{"formula": "ZnOs3Sc4 (0001)", "sg": "P-3m1, No. 164", "xc": "ML-r²SCAN", "work function φ [eV]": 3.7}
{"formula": "ZnAu2Mn (113)", "sg": "P4/mmm, No. 123", "xc": "ML-r²SCAN", "work function φ [eV]": 4.4}